Approximate values: calculated results with some random noise added.

Our approximate LDA (VASP, on a learned potential's structure) estimate of the E_seg per defect for the Cu Σ5(310) GB with two O interstitials (sites 1 and 2) is -1.83 eV.
For B for Ge in the film (site 5, with 5 Ti and 3 Ge as neighbours) at a contact of amorphous Ti0.50Ge0.50 on Ge, sample 3, the approximate r2SCAN (VASP, relaxed, k points: 4) ΔSBH for electrons is -0.3 eV.
The approximate r2SCAN+rVV10 with HSE06 band edges number for the n-type Schottky barrier of the Ga(010)–rutile-structured TiO2(110) interface is about 0.7 eV.
If approximate r2SCAN is used for S on Ge's site next to a vacancy of Ge in diamond-cubic Ge (Fd-3m), the resulting E(0/-) - E_VBM is about -0.33 eV.
Question: For the O-on-As substitutional defect at the interface of AlAs on (001)-oriented GaAs (1.56×10¹⁴ per cm²) (remark: a nearly equal site gives another shift), what is the shift in band alignment of AlAs with respect to GaAs in approximate HSE06? Answer: about 0.04 eV.
